Neural-network predictions for real and hypothetical materials (not simulated directly):

Calculations on amorphous Bi70Al18Sr12 oxynitride with 50% N with ML-r²SCAN with HSE06's shift (remark: a learned potential made the glass; this method failed a lab check) yield a predicted Tauc optical gap of 2.20 eV.
Calculations on a-Al6Te94 with ML-r²SCAN+rVV10 (remark: a learned potential made the glass) yield a mass density of 5.58 g cm⁻³.
With ML-r²SCAN+U, we obtain for PaCo2Ag2O6 in Cm, no. 8 an effective mass of electrons of 5.1 m0.
With ML-r²SCAN+rVV10, we obtain for Co2VTa in Pbcm, no. 57 a shear modulus of elasticity of 87 GPa.
Calculations on amorphous 68.5ZnO·19.1MgO·6.7Ga2O3·5.6Al2O3 with ML-r²SCAN+rVV10 (remark: a learned potential made the glass) yield a mass density of 4.77 g cm⁻³.
Calculations on KBe4VSbP3 in P4/n with ML-r²SCAN0 yield a static relative permittivity of 14.2.
Calculations on the (110) surface of LiGaGe2Se6 in Cc with ML-DFT-r2SCAN yield a surface formation energy of 0.29 J m⁻².
With ML-r²SCAN+rVV10, we obtain for amorphous 35.6B2O3·48.5SiO2·15.9Al2O3 (remark: a learned potential made the glass) an elastic modulus of 48.8 GPa.
Calculations on RhNiSi2 in P4mm, no. 99 with ML-DFT-r2SCAN yield a shear modulus of elasticity of 85 GPa.
Calculations on ScSO5H in P21/c, no. 14 with ML-r²SCAN and HSE06 yield a static relative permittivity of 8.1.
Calculations on InNdBaO4 in P21/c, no. 14 with ML-DFT-HSE06 yield an ε_∞ of 3.95.
With ML-r²SCAN+rVV10, we obtain for amorphous Ge58Ag13Te22Se7 (remark: a learned potential made the glass) a mass density of 5.88 g cm⁻³.